Estimates, from a fitted model

Columns: ML-estimated thermal conductivity [W/(m K)]; ML-estimated compression modulus [GPa]; ML-estimated elastic modulus [gigapascals]; ML-estimated formation enthalpy [eV per atom]
Nb4SiSe4 [Pbam, No. 55]: 1.44 92 130 -0.87
MgTiGe2O7: 3.97 129 160 -2.52
praseodymium gadolinium sulfide (PrGdS3): 1.34 79 90 -2.35
Mg3Ga2Si3O12: 3.99 163 220 -2.97
Tl3PS3: 0.451 21.0 17 -0.39
BaZr3Ag4Te2O15: 1.31 134 140 -2.08
holmium copper oxide (Ho1.98Cu0.02O3): 8.2 151 180 -3.90
strontium barium chloride (Sr0.98Ba0.02Cl2): 1.82 34.6 38 -2.88